ML estimates

ML-r²SCAN gives CaRhAuGa2 [P4mm] an elastic constant (C13) of 86 GPa.
ML-r²SCAN predicts that InNb4C3 [P63/mmc] has an elastic constant (C13) of 134 GPa.
ML-r2SCAN+rVV10 predicts that Bi2GeTe4 [Pnma] has an elastic constant (C13) of 15 GPa.
ML-r²SCAN predicts that Co4Ta6Sc [R-3m] has an elastic constant (C13) of 125 GPa.
ML-r²SCAN predicts that Ca2PaN3 [C2/c] has an elastic constant (C13) of 71 GPa.
ML-r2SCAN+rVV10 gives Sr3B2As4 [C2/c] an elastic constant (C13) of 27 GPa.
ML-r2SCAN+rVV10 predicts that Sn2Sr5P6 [Pbam] has an elastic constant (C13) of 27 GPa.
ML-r²SCAN gives CePdMn [Pnma] an elastic constant (C13) of 55 GPa.
ML-r2SCAN+U gives Cd2Fe4WO11 [P21/c] an elastic constant (C13) of 95 GPa.
ML-r²SCAN predicts that Ir4La8Sr [I4/m] has an elastic constant (C13) of 22 GPa.
ML-r²SCAN gives In2ZnSe3 [R3m] an elastic constant (C13) of 19 GPa.
ML-r²SCAN predicts that AlGa3Si4Au8 [I-4m2] has an elastic constant (C13) of 92 GPa.